Estimates from a network trained on simulations for possibly hypothetical materials (not calculations):

[ML-r²SCAN] Zn3Cd3Si6As8P4 (Fmm2): isochoric specific heat capacity (298 K) = 0.372 J g⁻¹ K⁻¹
[ML-r2SCAN+rVV10] HgIn4Se3 (R-3): isochoric specific heat capacity (298 K) = 0.214 J g⁻¹ K⁻¹
[ML-r²SCAN] Mg3B7O13Cl (R3c): isochoric specific heat capacity (298 K) = 0.812 J g⁻¹ K⁻¹
[ML-r2SCAN+rVV10] CsLuS2 (R-3m): isochoric specific heat capacity (298 K) = 0.253 J g⁻¹ K⁻¹
[ML-r2SCAN+U] Li2V2Cr2W3O16 (P-1): isochoric specific heat capacity (298 K) = 0.440 J g⁻¹ K⁻¹
[ML-r²SCAN] MgGa2F8 (P-1): isochoric specific heat capacity (298 K) = 0.691 J g⁻¹ K⁻¹
[ML-r²SCAN] IrAs3 (Im-3): isochoric specific heat capacity (298 K) = 0.221 J g⁻¹ K⁻¹
[ML-r²SCAN] AuGeSe (Pmn2_1): isochoric specific heat capacity (298 K) = 0.207 J g⁻¹ K⁻¹
[ML-r²SCAN] EuTa2Te3S3 (P-3): isochoric specific heat capacity (298 K) = 0.212 J g⁻¹ K⁻¹
[ML-r2SCAN+U] SrScF5 (Fm-3m): isochoric specific heat capacity (298 K) = 0.666 J g⁻¹ K⁻¹
[ML-r²SCAN] FeSeS (P2_1/c): isochoric specific heat capacity (298 K) = 0.387 J g⁻¹ K⁻¹
[ML-r2SCAN+rVV10] C13H10Br2N2 (C2/c): isochoric specific heat capacity (298 K) = 0.752 J g⁻¹ K⁻¹